Hi all, just a reminder that the ML-estimated band gap E_g of B3Pb10Br2.7Cl0.3O13 is 3.2 eV.

So the ML-estimated thermal conductivity of Sn0.66Ca0.34Se is 1.3 W/(m K).

So the ML-estimated energy gap of K3SbAs2O9 is 4.02 eV.

The ML-estimated θ_D of CdSiN2 takes the value 580 kelvins.